- Sc<sub>4</sub>In<sub>2</sub>O<sub>9</sub> (scandium indium oxide) [P-3c1, trigonal], Mg dopant on an In site: ML-HSE06 (remark: further charges may be stable) acceptor level (0/-) above E<sub>v</sub> 0.60 eV
- SrSnF<sub>6</sub> (strontium tin fluoride) [R-3, rhombohedral], 300 K: ML-r2SCAN isotopically pure lattice thermal conductivity 1.01 W/(m K)
- NbO<sub>20</sub>P<sub>4</sub>V<sub>3</sub> [Pm, monoclinic]: ML-r2SCAN+U shear modulus μ 40.6 GPa
- LaMnN2 [P1], Mg on La's site: an ML model of the study of a defect (r2SCAN, against HSE06's band edges, with one trapped carrier's self-interaction removed) (remark: further charges may be stable) ΔH<sub>f</sub> of the defect at E<sub>F</sub> = E<sub>VBM</sub> + E<sub>g</sub>/2 in its most favorable growth limit 1.67 eV